Estimates from a network trained on simulations for known or invented materials.

a PbGeO3/CaTiO3 heterostructure, pseudomorphic on La0.5Y0.5AlO3(001) was studied in an ML model of a dielectric-dependent hybrid+SOC (remark: this method failed a lab check), where its valence band lineup (PbGeO3 measured from CaTiO3) equals 0.86 eV.
Within ML-HSE06, monoclinic Zr2P2O12Se (P2/m, #10) is found to have an estimated bandgap energy of 5.71 eV.
triclinic Ni13O22 (P-1, #2) was studied in ML-r2SCAN+U, where its hole mass equals 6.9 m0.
melt-quenched amorphous Te49As36Ga15 was studied in ML-r2SCAN+D3 (remark: a learned potential made the glass), where its per-atom formation energy equals -0.02 eV/atom.
rhombohedral Gd2Se2Te (R32, #155) was studied in ML-HSE06, where its high-frequency relative permittivity equals 7.40.
Within ML-r2SCAN+rVV10 with HSE06 band edges, ilmenite-structured MgTiO3 (0001) covered by Au (001) is found to have a Schottky barrier Φn of 3.06 eV.
hexagonal Rb3SbO3 (P-62m, #189) was studied in ML-r2SCAN and r2SCAN+rVV10, where its static dielectric constant κ equals 6.9.
NdTe (100) on a BaO2H2 (10-1) substrate was studied in ML-r2SCAN+rVV10 (remark: this method failed a lab check), where its separation work equals 0.62 J m-2.